Estimates for ideal, clean interfaces

{"compound": "P6/mmm TaB2(10-12) on P4/nmm InBi(001)", "method": "estimated r²SCAN+rVV10", "W_sep [J m-2]": 1.7}
{"compound": "AuSn(10-11) covered by PtCoO₂(0001)", "method": "estimated r²SCAN+rVV10", "W_sep [J m-2]": 3.82}
{"compound": "SrCuAs(0001) covered by Ti₃O(0001)", "method": "estimated r²SCAN+rVV10", "remark": "this method failed a lab check: work of separation", "W_sep [J m-2]": 1.01}
{"compound": "BiGaO₃(001) covered by Ti₃O(10-11)", "method": "estimated r²SCAN+rVV10", "remark": "this method failed a lab check: work of separation", "W_sep [J m-2]": 3.06}